Estimates, from a fitted model

Columns: ML-estimated melting point [kelvins]; ML-estimated Debye temperature [K]; ML-estimated thermal conductivity κ [W/(cm K)]; ML-estimated heat of formation [eV/atom]; ML-estimated volume per atom [Å³ per atom]
yttrium telluride (Y₄Te₃) (Cmmm): 1894 225 0.030 -1.4 29.0
Cd₂SiS₄: 1324 248 0.016 -0.8 22.5
ZrAg₂ intermetallic: 1462 268 0.32 -0.12 18.51
Rb₄Mo intermetallic (Fm3̄m): 490 77.7 0.11 0.28 66.1
Al₂Sr₂SiS₇: 1409 325 0.012 -1.7 23.3
GeNi₂ (P4/nmm): 1308 344 0.23 -0.31 11.68
HgAsO₃: 935 233 0.023 -1.1 15.21
Tc4OsO16: 758 246 0.029 -1.4 15.49